ML estimates for possibly hypothetical materials.

Within ML-r²SCAN, a neutral La vacancy in B5 La2 in P2_1/c (La-rich chemical potentials) is found to have a defect formation enthalpy ΔHf of 3.39 eV.
A neutral Zn vacancy in Cr1 Pd4 Zn3 in P4/mmm (Zn-rich chemical potentials) was studied in ML-r²SCAN, where its defect formation enthalpy ΔHf equals 1.72 eV.